Estimated by a model fitted to DFT

Calculations on one Y atom in place of a host Al atom paired with the Re-on-Al substitution at nearest-neighbour distance in α-Al2O3 with ML-HSE06 (remark: shallow levels aren't counted) yield a -2/-3 level, VBM-referenced of 8.05 eV.

With ML-predicted HSE06, we obtain for a nearest-neighbor pair of a copper atom at an interstitial site and beryllium in place of one hafnium atom in baddeleyite-type HfO2 an energy lowering upon pairing, Be_Hf(-1) + Cu_i(+2) → Be_Hf–Cu_i(+1) of 2.49 eV.